ML estimates for materials that may not exist (not calculations):

When Ba₃AgCr₄P₈O₃₂ [P1, no. 1] is calculated with ML-r2SCAN+U, the elastic constant C33 is 118 GPa.

When Ga₃Ir₂Mn₂Ge [Cm, no. 8] is calculated with ML-r²SCAN, the elastic constant C33 is 208 GPa.

When AlB2-type Ni₂Th is calculated with ML-r²SCAN, the elastic constant C33 is 148 GPa.

When PbCoPt [P6̄2m, no. 189] is calculated with ML-r²SCAN, the elastic constant C33 is 165 GPa.

When AlCr₈Ta₃ [P3m1, no. 156] is calculated with ML-r²SCAN, the elastic constant C33 is 391 GPa.

We ran ML-r²SCAN on LaHf2 [Cmcm] and found that its elastic constant C33 is 108 GPa.

We ran ML-r²SCAN on Rh₈Ga₇PdF₄₈ [P1̄, no. 2] and found that its elastic constant C33 is 96 GPa.

When In₈Mg₂CaSr [Cmcm, no. 63] is calculated with ML-r²SCAN, the elastic constant C33 is 63 GPa.

When BiHg₂Ca₅ [I4/mcm, no. 140] is calculated with ML-r²SCAN, the elastic constant C33 is 42 GPa.

We ran ML-r²SCAN on VPuTbO [P4mm, no. 99] and found that its elastic constant C33 is 133 GPa.

We ran ML-r²SCAN on Al₁₃Hg₂ [P1̄, no. 2] and found that its elastic constant C33 is 124 GPa.

We ran ML-r²SCAN on Sr8Mg14In2Ag7Au7 [Immm] and found that its elastic constant C33 is 70 GPa.

When Ba3O2(VO4) [Cm] is calculated with ML-r²SCAN, the elastic constant C33 is 84 GPa.

We ran ML-r²SCAN on Pt₂Pd₃Sr [P6/mmm, no. 191] and found that its elastic constant C33 is 275 GPa.

We ran ML-r²SCAN on Au₆Ni₂CoIn₃Sc₁₂ [P4/mmm, no. 123] and found that its elastic constant C33 is 143 GPa.

We ran ML-r²SCAN on Ni₂Rh₄Zn₂B [I4/mmm, no. 139] and found that its elastic constant C33 is 279 GPa.